- Ti4Pd5Al (Pmmm): ML-r2SCAN bare plasma frequency ω_pl 3.7 eV
- tetragonal TaTi2MnV (I4/mmm): ML-r2SCAN shear modulus μ 63 GPa
- fcc Nb, isolated Ge impurity: ML-r2SCAN E_sol relative to the pure solute element -1.0 eV
- trigonal DyGeBO5 (P31): ML-r²SCAN, quasi-harmonic to first order α_V/3 at 300 K (r2SCAN) 5 ×10⁻⁶ K⁻¹
- orthorhombic BGa4Sb5 (Imm2), (010) surface: ML-r2SCAN IP 4.6 eV
- BiAlO3/NaTa0.5Sb0.5O3 heterojunction, strained to SrTiO3 (001): an ML model of a dielectric-dependent hybrid + SOC (remark: this method failed a lab check) valence-band offset (BiAlO3 minus NaTa0.5Sb0.5O3) 1.2 eV
- I-4 ZnAl2Se4(100) on C2/c Ba2ZnO3(001): ML-r²SCAN+rVV10 (remark: this method failed a lab check) work of separation 0.5 J/m²
- hexagonal Eu5Ta3Pd6W2 (P63mc): ML-r2SCAN B_0 95 GPa
- orthorhombic BaMnGeO5 (Pnnm): ML-r²SCAN+U ΔE_f -2.3 eV per atom
- C11H9F2NO3 (P21), (10-1) surface: ML-r²SCAN+rVV10 IP 5.8 eV
- CsAgSnS3 (C2/m): ML-r²SCAN+rVV10 predicted VBM–CBM gap 1.6 eV
- Mg2OS (R-3m), neutral O vacancy, O-rich: ML-r2SCAN defect formation enthalpy ΔH_f 6.8 eV